1. Ba2Pd5As4 in Fmmm: ML-DFT-r2SCAN average interband ε₂ between 800 and 2500 nm 26
2. Sc2CuC in R-3m: ML-DFT-r2SCAN average interband ε₂ between 800 and 2500 nm 13
3. Sr$_{4}$Ca$_{6}$FeCo$_{3}$Ag$_{8}$ in P3m1: ML-DFT-r2SCAN average interband ε₂ between 800 and 2500 nm 36
4. Y-Cu-Al compound YCu$_{3}$Al$_{4}$ in P4/mmm: ML-DFT-r2SCAN average interband ε₂ between 800 and 2500 nm 29
5. Ti-Ir-Pt compound Ti$_{2}$Ir$_{5}$Pt in Pbam: ML-DFT-r2SCAN average interband ε₂ between 800 and 2500 nm 34
6. Y-Pd-Ga compound Y$_{2}$Pd$_{9}$Ga in P4/mmm: ML-DFT-r2SCAN average interband ε₂ between 800 and 2500 nm 29
7. Sr-Ca-Tb-Bi compound SrCaTbBi$_{2}$ in P6$_{3}$/mmc: ML-r2SCAN+rVV10 average interband ε₂ between 800 and 2500 nm 7
8. scandium tungsten indium carbide Sc$_{4}$W$_{2}$In$_{3}$C$_{3}$ in C2/c: ML-DFT-r2SCAN average interband ε₂ between 800 and 2500 nm 28